Estimated by a model fitted to DFT

surrogate HSE06 run on hexagonal GeO2, Mg-on-Ge substitution in the first coordination shell of O occupying one Ge site finished: fixed-charge binding energy for Mg_Ge(0) + O_Ge(+2) → Mg_Ge–O_Ge(+2) = 2.02 eV
ML-HSE06 run on wurtzite GaN [P63mc], nearest-neighbour configuration of Zn occupying one Ga site and the As_Ga substitutional defect finished: defect-pair binding energy for As_Ga(0) + Zn_Ga(-1) → As_Ga–Zn_Ga(-1) = 0.17 eV